These calculated values have been blurred a little, so none is exact.

As for the ScAl3N4(010) (Cm) [wurtzite (11-20)]/NiSi3P4(101) (I-42m) heterojunction, the valence band offset of ScAl3N4 with respect to NiSi3P4 with approximate r²SCAN+rVV10 with HSE06 band edges comes out at -2.35 eV.
According to approximate r²SCAN+rVV10 with HSE06 band edges, the valence band offset of Sc2O3 with respect to RbF for the Sc2O3(110) (Ia-3)/RbF(100) (Fm-3m) heterojunction equals about 3.07 eV.
For reference, the approximate r²SCAN+rVV10 with HSE06 band edges valence band offset of MnS with respect to ZnSiN2 for the MnS(100) (Fm-3m)/ZnSiN2(010) (Pna21) heterojunction is 1.29 eV.
Here the valence band offset of SiC with respect to CsAgO for the 4H SiC(10-10)/CsAgO(100) (I4/m) heterojunction is given by approximate r²SCAN+rVV10 with HSE06 band edges as 0.1 eV.
Method: approximate r²SCAN+rVV10 with HSE06 band edges; property: valence band offset of ZrO2 with respect to C; structure: the ZrO2(110) (Fm-3m)/C(110) (Fd-3m) heterojunction; value: about -3.12 eV.
Evaluating the valence band offset of LiI with respect to ZrO2 for the LiI(100) (Fm-3m)/ZrO2(111) (Fm-3m) heterojunction with approximate r²SCAN+rVV10 with HSE06 band edges gives about 2.84 eV.
Note that the approximate r²SCAN+rVV10 with HSE06 band edges valence band offset of InTaO4 with respect to ZnO for P2/c InTaO4(010) on P63mc ZnO(10-10) is -0.74 eV.
Turning to the NaScO2(10-14) (R-3m)/Cu2CdSiS4(110) (Pmn21) heterojunction, the approximate r²SCAN+rVV10 with HSE06 band edges valence band offset of NaScO2 with respect to Cu2CdSiS4 amounts to about -1.45 eV.
If you need the valence band offset of Ba2HfS4 with respect to CaMoO4 for the Ba2HfS4(001) (I4/mmm)/CaMoO4(101) (I41/a) heterojunction, approximate r²SCAN+rVV10 with HSE06 band edges gives about 2.63 eV.
System: the CaZn2P2(0001) (P-3m1)/MoTe2(0001) (P63/mmc) heterojunction; functional: approximate r²SCAN+rVV10 with HSE06 band edges; valence band offset of CaZn2P2 with respect to MoTe2: 0.39 eV.
For a system consisting of the YAlO3(110) (Pnma)/InF3(0001) (R-3c) heterojunction, the approximate r²SCAN+rVV10 with HSE06 band edges valence band offset of YAlO3 with respect to InF3 is about 2.4 eV.
